At the ML-HSE06+SOC level, In₀.₁₂₅Al₀.₃₇₅Ga₀.₅N/ZnO, (0001) orientation, at the in-plane lattice constant of AlN (remark: this method failed a lab check) shows an electron barrier from the first layer into the second layer of -0.43 eV.
At the ML-HSE06+SOC level, Al₀.₃₁₂₅In₀.₆₈₇₅P/Mg₀.₃₇₅Hg₀.₆₂₅Se, (001) orientation, at the in-plane lattice constant of InP (remark: this method failed a lab check) shows an electron barrier from the first layer into the second layer of -1.05 eV.
At the ML-HSE06+SOC level, AlAs/AlSb on InP(001) (remark: this method failed a lab check) shows an electron barrier from the first layer into the second layer of 0.29 eV.
According to ML-HSE06+SOC, In₀.₃₇₅Al₀.₃₇₅Ga₀.₂₅As₀.₆₈₇₅P₀.₃₁₂₅/GaAs, (001) orientation, at the in-plane lattice constant of Si₀.₇₅Ge₀.₂₅ (remark: this method failed a lab check) has an electron barrier from the first layer into the second layer of -0.01 eV.
According to ML-HSE06+SOC, Hg₀.₁₂₅Zn₀.₄₃₇₅Cd₀.₄₃₇₅S₀.₄₃₇₅Te₀.₅₆₂₅/In₀.₆₈₇₅Al₀.₁₈₇₅Ga₀.₁₂₅As, (001) orientation, at the in-plane lattice constant of InAs₀.₆₈₇₅P₀.₃₁₂₅ (remark: this method failed a lab check) has an electron barrier from the first layer into the second layer of -0.36 eV.
At the ML-HSE06+SOC level, Ga₀.₃₇₅In₀.₆₂₅As/In₀.₂₅Al₀.₇₅As₀.₈₇₅P₀.₁₂₅, (001) orientation, at the in-plane lattice constant of InAs₀.₁₂₅P₀.₈₇₅ (remark: this method failed a lab check) shows an electron barrier from the first layer into the second layer of 0.86 eV.
According to ML-HSE06+SOC, Ga₀.₀₆₂₅In₀.₉₃₇₅As/AlAs, (001) orientation, at the in-plane lattice constant of Si (remark: this method failed a lab check) has an electron barrier from the first layer into the second layer of 0.55 eV.
At the ML-HSE06+SOC level, InSb₀.₀₆₂₅P₀.₉₃₇₅/Zn₀.₅Hg₀.₅Se, (001) orientation, at the in-plane lattice constant of GaSb (remark: this method failed a lab check) shows an electron barrier from the first layer into the second layer of -0.43 eV.
At the ML-HSE06+SOC level, In0.125Al0.1875Ga0.6875As0.5625P0.4375/AlP on In0.25Al0.75P(001) (remark: this method failed a lab check) shows an electron barrier from the first layer into the second layer of -0.62 eV.
According to ML-HSE06+SOC, ZnTe₀.₃₁₂₅S₀.₆₈₇₅/Zn₀.₈₇₅Hg₀.₁₂₅S, (110) orientation, at the in-plane lattice constant of Zn₀.₈₁₂₅Cd₀.₁₈₇₅S (remark: this method failed a lab check) has an electron barrier from the first layer into the second layer of -0.32 eV.
According to ML-HSE06+SOC, Al₀.₂₅Ga₀.₇₅As₀.₁₈₇₅P₀.₈₁₂₅/GaP, (110) orientation, at the in-plane lattice constant of GaP (remark: this method failed a lab check) has an electron barrier from the first layer into the second layer of 0.19 eV.
According to ML-HSE06+SOC, In₀.₄₃₇₅Al₀.₃₁₂₅Ga₀.₂₅P/GaP, (110) orientation, at the in-plane lattice constant of GaAs (remark: this method failed a lab check) has an electron barrier from the first layer into the second layer of -0.10 eV.
At the ML-HSE06+SOC level, MgSe0.9375Te0.0625/In0.4375Al0.1875Ga0.375As on InP(001) (remark: this method failed a lab check) shows an electron barrier from the first layer into the second layer of -0.78 eV.
According to ML-HSE06+SOC, Ga₀.₁₂₅In₀.₈₇₅As/In₀.₆₂₅Al₀.₃₇₅As₀.₄₃₇₅P₀.₅₆₂₅, (001) orientation, at the in-plane lattice constant of GaAs (remark: this method failed a lab check) has an electron barrier from the first layer into the second layer of 0.78 eV.
According to ML-HSE06+SOC, In0.625Al0.375As0.625P0.375/AlAs0.3125P0.5Sb0.1875 on InP(001) (remark: this method failed a lab check) has an electron barrier from the first layer into the second layer of -0.05 eV.
According to ML-HSE06+SOC, In₀.₂₅Al₀.₇₅As₀.₆₂₅Sb₀.₃₇₅/Al₀.₄₃₇₅Ga₀.₅₆₂₅As₀.₁₈₇₅Sb₀.₈₁₂₅, (001) orientation, at the in-plane lattice constant of InP (remark: this method failed a lab check) has an electron barrier from the first layer into the second layer of 0.05 eV.
At the ML-HSE06+SOC level, In₀.₃₇₅Al₀.₂₅Ga₀.₃₇₅Sb/GaSb, (001) orientation, at the in-plane lattice constant of GaSb (remark: this method failed a lab check) shows an electron barrier from the first layer into the second layer of -0.14 eV.
At the ML-HSE06+SOC level, GaSb₀.₉₃₇₅As₀.₀₆₂₅/In₀.₉₃₇₅Al₀.₀₆₂₅As₀.₈₇₅Sb₀.₁₂₅, (001) orientation, at the in-plane lattice constant of In₀.₄₃₇₅Ga₀.₅₆₂₅Sb (remark: this method failed a lab check) shows an electron barrier from the first layer into the second layer of -0.56 eV.
According to ML-HSE06+SOC, Sn₀.₀₃₁₂₅Si₀.₉₆₈₇₅/Si₀.₂₁₈₇₅Ge₀.₆₈₇₅Sn₀.₀₉₃₇₅, (001) orientation, at the in-plane lattice constant of Si₀.₇₅Ge₀.₂₅ (remark: this method failed a lab check) has an electron barrier from the first layer into the second layer of 0.31 eV.
At the ML-HSE06+SOC level, In0.4375Ga0.5625P/Al0.5625Ga0.4375P on GaAs(001) (remark: this method failed a lab check) shows an electron barrier from the first layer into the second layer of -0.31 eV.
At the ML-HSE06+SOC level, Zn0.875Cd0.125Se0.1875Te0.8125/InAs on GaSb(001) (remark: this method failed a lab check) shows an electron barrier from the first layer into the second layer of -1.26 eV.
According to ML-HSE06+SOC, Ga₀.₄₃₇₅In₀.₅₆₂₅As/Ge, (001) orientation, at the in-plane lattice constant of InP (remark: this method failed a lab check) has an electron barrier from the first layer into the second layer of 0.14 eV.
At the ML-HSE06+SOC level, AlP₀.₅As₀.₅/Ga₀.₇₅In₀.₂₅P, (110) orientation, at the in-plane lattice constant of GaAs (remark: this method failed a lab check) shows an electron barrier from the first layer into the second layer of 0.24 eV.
At the ML-HSE06+SOC level, Al₀.₄₃₇₅In₀.₅₆₂₅As/AlSb₀.₅₆₂₅As₀.₄₃₇₅, (001) orientation, at the in-plane lattice constant of GaP (remark: this method failed a lab check) shows an electron barrier from the first layer into the second layer of -0.16 eV.
According to ML-HSE06+SOC, Ga₀.₁₈₇₅In₀.₈₁₂₅As/Ga₀.₁₈₇₅In₀.₈₁₂₅P, (110) orientation, at the in-plane lattice constant of InP (remark: this method failed a lab check) has an electron barrier from the first layer into the second layer of 0.34 eV.
At the ML-HSE06+SOC level, In₀.₅Al₀.₄₃₇₅Ga₀.₀₆₂₅As/MgS₀.₃₁₂₅Se₀.₄₃₇₅Te₀.₂₅, (001) orientation, at the in-plane lattice constant of In₀.₅Ga₀.₅As (remark: this method failed a lab check) shows an electron barrier from the first layer into the second layer of 0.59 eV.
At the ML-HSE06+SOC level, AlSb₀.₃₁₂₅As₀.₆₈₇₅/In₀.₇₅Al₀.₂₅As₀.₅P₀.₅, (001) orientation, at the in-plane lattice constant of GaAs₀.₃₇₅P₀.₆₂₅ (remark: this method failed a lab check) shows an electron barrier from the first layer into the second layer of 0.09 eV.
At the ML-HSE06+SOC level, InP/AlSb, (001) orientation, at the in-plane lattice constant of InAs (remark: this method failed a lab check) shows an electron barrier from the first layer into the second layer of 0.94 eV.
At the ML-HSE06+SOC level, GaAs/In₀.₁₂₅Al₀.₅Ga₀.₃₇₅As, (001) orientation, at the in-plane lattice constant of AlAs₀.₆₈₇₅P₀.₃₁₂₅ (remark: this method failed a lab check) shows an electron barrier from the first layer into the second layer of 0.22 eV.
According to ML-HSE06+SOC, ZnTe₀.₃₁₂₅Se₀.₆₈₇₅/In₀.₀₆₂₅Al₀.₉₃₇₅As₀.₅P₀.₅, (110) orientation, at the in-plane lattice constant of Ge (remark: this method failed a lab check) has an electron barrier from the first layer into the second layer of -0.09 eV.
At the ML-HSE06+SOC level, AlSb/Al0.3125Ga0.6875Sb on InP(001) (remark: this method failed a lab check) shows an electron barrier from the first layer into the second layer of 0.09 eV.
According to ML-HSE06+SOC, Al₀.₃₁₂₅In₀.₆₈₇₅As/In₀.₄₃₇₅Ga₀.₅₆₂₅As₀.₈₁₂₅Sb₀.₁₈₇₅, (001) orientation, at the in-plane lattice constant of InP (remark: this method failed a lab check) has an electron barrier from the first layer into the second layer of -0.20 eV.